Compound, Symmetry, System, Theory, Remark, "Formation energy (charge 0, Fermi level at VBM) [eV]"
tetragonal AlCuSe4Zn2, I-42m, "Mg_Cu, Δμ at the growth limit of lowest defect ΔH_f", ML-r²SCAN with HSE06 band edges, further charges may be stable, 1.58
tetragonal As4CdGeIn2, I-42m, "Ni_In, Δμ at the growth limit of lowest defect ΔH_f", ML-r²SCAN+rVV10 with HSE06 band edges, further charges may be stable, 1.61
MgSiN2, Pna21, "Al on Mg's site, in the growth that favours it most", ML-r²SCAN with HSE06 band edges, further charges may be stable, 2.51
monoclinic BiInS3, P21/m, "Zr_In, Δμ at the growth limit of lowest defect ΔH_f", ML-r²SCAN+rVV10 with HSE06 band edges, further charges may be stable, 0.80
ZrMoSe4, Cmm2, "Zr on Mo's site, in the growth that favours it most", ML-r²SCAN+rVV10 with HSE06 band edges, further charges may be stable, 1.57
monoclinic Ag2CdS3SeSi, Cm, "V_Ag, Δμ at the growth limit of lowest defect ΔH_f", ML-r²SCAN with HSE06 band edges, further charges may be stable, 0.75
monoclinic B4Ba2O11Sc2, C2/c, "N_O, Δμ at the growth limit of lowest defect ΔH_f", ML-r²SCAN with HSE06 band edges, further charges may be stable, 2.25
Ni2BiO2(SbO4), Cmc21, "Ni on Bi's site, in the growth that favours it most", ML-r²SCAN with HSE06 band edges, further charges may be stable, 1.93
orthorhombic Ca2Se4Th, Pnma, "Se_i, Δμ at the growth limit of lowest defect ΔH_f", ML-r²SCAN+rVV10 with HSE06 band edges, further charges may be stable, 1.14
monoclinic BaS4SiSn, Pc, "V_Si, Δμ at the growth limit of lowest defect ΔH_f", ML-r²SCAN+rVV10 with HSE06 band edges, further charges may be stable, 2.10
monoclinic BeLiN, P21/c, "Cu_Be, Δμ at the growth limit of lowest defect ΔH_f", ML-r²SCAN with HSE06 band edges, further charges may be stable, 2.37
YCuS2, Pnma, "Y vacancy, in the growth that favours it most", ML-r²SCAN with HSE06 band edges, further charges may be stable, 2.85